Crystal	Space group	Functional	Result
rhombohedral Ni3RuZn4	R-3m, No. 166	ML-r²SCAN	unscreened free-electron (Drude) plasma energy 4.58 eV
B4K6LiN3O6	P-1	ML-r2SCAN+rVV10 shifted to the HSE06 gap	predicted optical absorption onset relative to Eg 0.500 eV
monoclinic F18GeKTi3	P2_1/c, No. 14	ML-r2SCAN+rVV10 shifted to the HSE06 gap	direct absorption onset at α = 1 μm⁻¹ 4.00 eV
monoclinic Ga2GeTe5	C2/c, No. 15	ML-r2SCAN+U	B/G 1.75